* triclinic MgK$_6$F$_8$ (space group P$\bar{1}$, triclinic): ML-r2SCAN high-frequency dielectric constant 1.89
* hexagonal GdF$_3$ (space group P6/mmm, hexagonal): ML-r2SCAN high-frequency dielectric constant 2.53
* WMoO6 (space group R3m): ML-HSE06 high-frequency dielectric constant 4.88
* orthorhombic GaCd$_2$AgSe$_4$ (space group Pmn2$_1$, orthorhombic): ML-r2SCAN high-frequency dielectric constant 6.88
* monoclinic ordered Sr$_{0.5}$Ca$_{1.5}$Ti$_3$O$_8$ (space group P2$_1$, monoclinic): ML-HSE06 high-frequency dielectric constant 4.91
* triclinic CdAl$_2$P$_4$O$_{14}$ (space group P$\bar{1}$, triclinic): ML-r2SCAN high-frequency dielectric constant 2.70
* monoclinic TlRb$_3$Sb$_4$Te$_4$Se$_4$ (space group P2, monoclinic): ML-r2SCAN clamped-ion permittivity ε$_∞$ computed with the r2SCAN functional 10.2
* monoclinic FeOS (space group P2$_1$/c, monoclinic): ML-HSE06 high-frequency dielectric constant 7.09
* triclinic B$_7$AsO$_{12}$ (space group P$\bar{1}$, triclinic): ML-r2SCAN clamped-ion permittivity ε$_∞$ computed with the r2SCAN functional 2.58
* orthorhombic Pd$_6$Mn$_3$Fr$_6$Se$_8$S$_4$ (space group Pna2$_1$, orthorhombic): ML-r2SCAN clamped-ion permittivity ε$_∞$ computed with the r2SCAN functional 6.48
* triclinic In$_2$Al$_4$SbAsP$_4$ (space group P$\bar{1}$, triclinic): ML-r2SCAN and r2SCAN+rVV10 high-frequency dielectric constant 9.1
* Ga9Al3O17 (space group R3m): ML-r2SCAN high-frequency dielectric constant 3.67
* rhombohedral Bi$_2$CaTe$_4$ (space group R$\bar{3}$m, rhombohedral): ML-r2SCAN and r2SCAN+rVV10 high-frequency dielectric constant 14.1
* monoclinic SrBiO$_4$B (space group P2$_1$, monoclinic): ML-HSE06 high-frequency dielectric constant 3.53
* tetragonal LaTlTe$_4$ (space group P4/nbm, tetragonal): ML-HSE06 high-frequency dielectric constant 10.7
* Be3ScN3 (space group R-3): ML-HSE06 high-frequency dielectric constant 5.50